However they are worded, all statements below give machine-learned estimates of the named method's results, not calculations or measurements. Some random noise has been added.

The binding energy (positive if they attract) (between neutral defects) obtained with ML-predicted hybrid DFT (HSE06) for a bismuth–gallium defect pair (Bi_La–Ga_La) in A-lanthanum(III) oxide is 0.4 eV.
Entry for the cobalt adatom next to an extra nickel atom on the monolayer in single-layer WSe$_{2}$: ML-predicted hybrid DFT (HSE06) binding energy (drop in energy from two distant neutral defects to one neutral pair) = 1.8 eV.
The ML-predicted r2SCAN+rVV10 functional places the relaxed separation work (lower of the values for leaving the impurity on the film or on the substrate) for a film of Rh (111) on PtSi (011) with 0.21 ML of oxygen at the interface (remark: this method has passed no lab check, and failed one on pairs that react) at 2.37 J/m².
[ML-predicted DFT (r2SCAN)] The interfacial work of separation for an interface holding fluorine impurities at 7.7e14 cm⁻² between Cu (111) and N-terminated tungsten carbide-structured TaN (0001) (remark: not checked against measurements) is about 0.0 J/m².
Next is In (101)/VSi-terminated V$_{3}$Si (001) with 12.8 oxygen atoms per square nanometre between film and substrate (remark: not checked against measurements), where ML-predicted DFT (r2SCAN) puts the impurity-modified work of separation at 0.6 J/m².
This section concerns the Au (001)/rutile-structured GeO$_{2}$ (100) boundary decorated with an amount of fluorine equivalent to 0.89 ML (remark: not checked against measurements), whose relaxed work of separation (cost per unit area of detaching the film, with the impurity on the more favourable face) in ML-predicted DFT (r2SCAN) is 0.3 J/m².
